Output of a DFT surrogate for real and hypothetical materials

We ran ML-r²SCAN and HSE06 on rhombohedral Fe4 Ni1 O8 Zn1 [R3m] and found that its ion-clamped dielectric constant is 4.99.
When triclinic B9 C2 Ca1 [P1] is calculated with ML-DFT (r2SCAN), the high-frequency dielectric constant ε_∞ (r2SCAN) is 8.0.
We ran ML-DFT (r2SCAN) on cubic Cs2 F6 In1 K1 [Fm-3m] and found that its high-frequency dielectric constant ε_∞ (r2SCAN) is 2.17.
When monoclinic B2 Li3 O6 Sc1 [P21/c] is calculated with ML-r²SCANh, the ion-clamped dielectric constant is 2.87.
We ran ML-r²SCAN+U and HSE06 on tetragonal Ba1 F6 Hg2 [I4/mmm] and found that its ion-clamped dielectric constant is 2.69.
When orthorhombic As2 Ba1 H4 O4 [Ccce] is calculated with ML-hybrid DFT (HSE06), the ion-clamped dielectric constant is 2.92.
When BaIr2(P2O7)2 [C2/c] is calculated with ML-hybrid DFT (HSE06), the ion-clamped dielectric constant is 3.10.
When ZrTi2N4 [Pnma] is calculated with ML-hybrid DFT (HSE06), the ion-clamped dielectric constant is 11.7.
We ran ML-DFT (r2SCAN) on monoclinic Cu2 S2 Te1 Zr1 [C2/m] and found that its high-frequency dielectric constant ε_∞ (r2SCAN) is 10.6.
When hexagonal In1 N1 O12 Zr6 [P-6] is calculated with ML-DFT (r2SCAN), the ion-clamped dielectric constant is 5.45.
We ran ML-DFT (r2SCAN) on monoclinic Ca1 Hf1 Se6 Y2 [C2/c] and found that its high-frequency dielectric constant ε_∞ (r2SCAN) is 6.63.
We ran ML-hybrid DFT (HSE06) on triclinic C5H5O4Cl [P-1] and found that its ion-clamped dielectric constant is 2.69.